Machine-learning estimates (not first-principles results)

1. Hg1 Rh2 Se4 (space group Fd$\bar{3}$m), F-on-Se substitution: ML-HSE06 hybrid DFT (remark: further charges may be stable) (+1/0) defect level above the top of the valence band 0.9 eV
2. Ba2 Ga1 Nb1 O6 (space group Fm$\bar{3}$m), Y-on-Ba substitution: ML-r2SCAN with HSE06 band edges (remark: further charges may be stable) (+1/0) defect level above the top of the valence band 4.0 eV
3. Rb2GaAlSn4 (space group C2), Ir on Ga's site: ML-r2SCAN with HSE06 band edges (remark: further charges may be stable) (+1/0) defect level above the top of the valence band 0.3 eV
4. As4 Ca3 Cu2 Zn2 (space group P$\bar{3}$m1), Fe-on-Cu substitution: ML-HSE06 hybrid DFT (remark: further charges may be stable) (+1/0) defect level above the top of the valence band 0.1 eV